Estimates for ideal, clean interfaces

Ag(111)/Nb(110); surrogate r2SCAN+rVV10; work of separation 2.92 J/m²
Ti₆Ge₅(010)/Nb₃Ge(100); surrogate r2SCAN+rVV10; work of separation 3.98 J/m²
Cr₃Si(100)/Bi₂Ir₂O₇(100); surrogate r2SCAN+rVV10; work of separation 3.54 J/m²
CoAl(110) on top of HfN(001) (rock salt type); surrogate r2SCAN+rVV10 (remark: this method has passed no lab check, and failed one on pairs that react); work of separation 3.13 J/m²
Mo₃Ge(110)/Mo₂C(010); surrogate r2SCAN+rVV10; work of separation 5.35 J/m²
Th(111)/SnTe(100); surrogate r2SCAN+rVV10 (remark: this method failed a lab check: work of separation); work of separation 2.09 J/m²
La(111) on top of Ta₃N₅(110) (pseudobrookite type); surrogate r2SCAN+rVV10 (remark: this method failed its lab check); work of separation 2.22 J/m²
Ti₅Si₃(0001)/Na₃P(0001); surrogate r2SCAN+rVV10 (remark: this method failed a lab check: work of separation); work of separation 1.34 J/m²
P-421c Pd4S(110) on I-4 ZnAl2Se4(100); surrogate r2SCAN+rVV10 (remark: this method failed a lab check: work of separation); work of separation 1.25 J/m²
LiPd(101̄0)/CuBSe₂(101); surrogate r2SCAN+rVV10 (remark: this method failed a lab check: work of separation); work of separation 1.82 J/m²
LaNbO₄(110)/As₂Te₃(100); surrogate r2SCAN+rVV10; work of separation 0.27 J/m²
NdZn(100)/rhombohedral Al₂O₃(112̄3); surrogate r2SCAN+rVV10 (remark: this method failed a lab check: work of separation); work of separation 2.28 J/m²
Ba₃In₂O₆(001)/CdSnAs₂(100); surrogate r2SCAN+rVV10; work of separation 0.66 J/m²
Al₃Sc(111) on top of YSi(111) (CrB type); surrogate r2SCAN+rVV10 (remark: this method has passed no lab check, and failed one on pairs that react); work of separation 1.99 J/m²
P6/mmm SrPd5(0001) on Pnma SrCaSn(100); surrogate r2SCAN+rVV10 (remark: this method failed a lab check: work of separation); work of separation 2.54 J/m²
MgB₂(101̄1)/NbC(100); surrogate r2SCAN+rVV10; work of separation 2.11 J/m²
cubic CdSe(110)/NaAlF₄(010); surrogate r2SCAN+rVV10; work of separation 0.21 J/m²
Tm(0001)/BaZrO₃(100); surrogate r2SCAN+rVV10 (remark: this method failed a lab check: work of separation); work of separation 2.05 J/m²
rhombohedral CuAlO₂(011̄2)/orthorhombic SrZrO₃(001); surrogate r2SCAN+rVV10; work of separation 1.59 J/m²
Nb₅Ge₃(101)/TbHg(110); surrogate r2SCAN+rVV10; work of separation 2.73 J/m²
TaB₂(101̄2)/MgF₂(110); surrogate r2SCAN+rVV10 (remark: this method failed a lab check: work of separation); work of separation 1.25 J/m²
SnO(001)/GdScO₃(100); surrogate r2SCAN+rVV10; work of separation 0.45 J/m²
HoTl(100)/SmSF(001); surrogate r2SCAN+rVV10 (remark: this method failed a lab check: work of separation); work of separation 2.22 J/m²
PtSi(100)/TaO₂(110); surrogate r2SCAN+rVV10; work of separation 1.71 J/m²
WSi₂(110)/K₃Bi(0001); surrogate r2SCAN+rVV10 (remark: this method failed a lab check: work of separation); work of separation 0.85 J/m²
Zr(101̄0)/HoHg(110); surrogate r2SCAN+rVV10; work of separation 2.67 J/m²
CaCd₂P₂(101̄1)/SnSe(100) (Pnma); surrogate r2SCAN+rVV10; work of separation 0.49 J/m²
Pt₂B(0001)/MgS(100); surrogate r2SCAN+rVV10 (remark: this method failed a lab check: work of separation); work of separation 1.35 J/m²
NdZn(110)/Ag(100); surrogate r2SCAN+rVV10; work of separation 2.09 J/m²
Ir₂P(100)/GaP(110); surrogate r2SCAN+rVV10 (remark: this method failed a lab check: work of separation); work of separation 4.17 J/m²
TaN(101̄0) (P6̄m2)/AgScSe₂(101̄0); surrogate r2SCAN+rVV10 (remark: this method failed a lab check: work of separation); work of separation 0.35 J/m²
MoSi₂(110)/Sn(110); surrogate r2SCAN+rVV10; work of separation 1.81 J/m²